Surrogate-model predictions

| formula | space group | system | method | binding energy (positive if they attract) (P_Hf(+1) + Sc_Hf(+1) → P_Hf–Sc_Hf(+2)) [eV] |
|---|---|---|---|---|
| monoclinic HfO2 | P21/c | P on Hf's site next to Sc on Hf's site | estimated HSE06 | 0.52 |